Surrogate-model predictions

Within ML-r2SCAN+rVV10, I41/amd Mo2N(101) on R-3m RbHoO2(10-14) (remark: this method failed a lab check: work of separation) is found to have a separation work of 1.72 J/m². NiSb(101̄0) [P6₃/mmc] on ZnGeP₂(110) [I4̄2d] was studied in ML-r2SCAN+rVV10 (remark: this method failed a lab check: work of separation), where its separation work equals 1.43 J/m². Pm-3m NdB6(111) on Fm-3m MgO(100) was studied in ML-r2SCAN+rVV10 (remark: this method failed a lab check: work of separation), where its separation work equals 0.66 J/m². Pm-3m VIr3(100) on Aem2 Bi2TeO5(100) was studied in ML-r2SCAN+rVV10 (remark: this method failed a lab check: work of separation), where its separation work equals 2.38 J/m². Within ML-r2SCAN+rVV10, YCu₅(0001) [P6/mmm] on BaF₂(111) [Fm3̄m] (remark: this method failed a lab check: work of separation) is found to have a separation work of 0.81 J/m². CuAl(101̄) [C2/m] on Co₂B(101) [I4/mcm] was studied in ML-r2SCAN+rVV10, where its separation work equals 4.04 J/m². SiTe₂(101̄0) [P3̄m1] on RuSb₂(010) [Pnnm] was studied in ML-r2SCAN+rVV10 (remark: this method failed a lab check: work of separation), where its separation work equals 0.88 J/m². Within ML-r2SCAN+rVV10, MnPS₃(001) [C2/m] on Ba₂TiO₄(010) [P2₁/c] is found to have a separation work of 0.34 J/m². Within ML-r2SCAN+rVV10, PdTe₂(0001) [P3̄m1] on ScNi₂(111) [Fd3̄m] is found to have a separation work of 2.68 J/m². W(110) [Im3̄m] on GdAlO₃(001) [Pnma] was studied in ML-r2SCAN+rVV10 (remark: this method failed a lab check: work of separation), where its separation work equals 2.3 J/m². I4/mcm Cr5B3(101) on I41/amd Sn(110) was studied in ML-r2SCAN+rVV10, where its separation work equals 2.88 J/m². Within ML-r2SCAN+rVV10, Nb₃S₄(112̄0) [P6₃/m] on Sr₂PdO₃(001) [Immm] (remark: this method failed a lab check: work of separation) is found to have a separation work of 0.48 J/m². NiSb₂(010) [Pnnm] on RuSi(110) [P2₁3] was studied in ML-r2SCAN+rVV10 (remark: this method failed a lab check: work of separation), where its separation work equals 2.14 J/m². Within ML-r2SCAN+rVV10, Rb₂Se₃(010) [Cmc2₁] on Cu₃TaS₄(110) [P4̄3m] is found to have a separation work of 0.72 J/m². CaWO₄(112) [I4₁/a] on CuGaSe₂(101) [I4̄2d] was studied in ML-r2SCAN+rVV10, where its separation work equals 0.5 J/m². Within ML-r2SCAN+rVV10, LiI(111) [Fm3̄m] on SiO₂(101) [P4₁2₁2] is found to have a separation work of 1.45 J/m². Co₂MnGe(111) [Fm3̄m] on Cu₂ZnSiS₄(010) [Pmn2₁] was studied in ML-r2SCAN+rVV10 (remark: this method failed a lab check: work of separation), where its separation work equals 1.65 J/m². Cs₂GeF₆(111) [Fm3̄m] on PbSb₂O₆(112̄0) [P3̄1m] was studied in ML-r2SCAN+rVV10, where its separation work equals 0.23 J/m². Within ML-r2SCAN+rVV10, Cu(110) [Fm3̄m] on VRh₃(111) [Pm3̄m] is found to have a separation work of 3.57 J/m². P4/mmm MnPt(110) on P63/mmc Sm(0001) was studied in ML-r2SCAN+rVV10, where its separation work equals 2.99 J/m². Within ML-r2SCAN+rVV10, YSi₂(101̄1) [P6/mmm] on Pd₃Te₂(021) [Cmcm] is found to have a separation work of 2.02 J/m². Co₂FeAl(110) [Fm3̄m] on WC(101̄0) [P6̄m2] was studied in ML-r2SCAN+rVV10, where its separation work equals 4.66 J/m². Within ML-r2SCAN+rVV10, CuAu₃(110) [Pm3̄m] on Er(101̄0) [P6₃/mmc] is found to have a separation work of 3.76 J/m². Within ML-r2SCAN+rVV10, Ba₃As₁₄(010) [P2₁/c] on LaOF(100) [P4/nmm] is found to have a separation work of 0.54 J/m². Zr₂Ni(211) [I4/mcm] on MgCu₂(110) [Fd3̄m] was studied in ML-r2SCAN+rVV10, where its separation work equals 3.2 J/m². a Pt₃Sn(111) coating on Nb-terminated Nb₂AlC(0001) was studied in ML-r2SCAN+rVV10 (remark: this method has passed no lab check, and failed one on pairs that react), where its ideal work of separation (W_sep) equals 4.86 J/m². Within ML-r2SCAN+rVV10, YSi(111) [Cmcm] on Zr₃Ge(100) [P4₂/n] is found to have a separation work of 2.47 J/m². Within ML-r2SCAN+rVV10, IrGe(001) [Pnma] on TaP(103) [I4₁md] is found to have a separation work of 2.22 J/m². Within ML-r2SCAN+rVV10, PrH₂(110) [Fm3̄m] on Si₃Ge(112) [P4̄m2] [diamond structure (110)] (remark: this method failed a lab check: work of separation) is found to have a separation work of 2.28 J/m². I-4 Cu2ZnSnS4(100) on R-3c NdAlO3(01-12) was studied in ML-r2SCAN+rVV10, where its separation work equals 1.1 J/m². Nb₃Ge(100) [Pm3̄n] on RbI(100) [Fm3̄m] was studied in ML-r2SCAN+rVV10 (remark: this method failed a lab check: work of separation), where its separation work equals 0.82 J/m². Within ML-r2SCAN+rVV10, TiAl₃(112) [I4/mmm] on MoC(112̄0) [P6̄m2] is found to have a separation work of 4.26 J/m².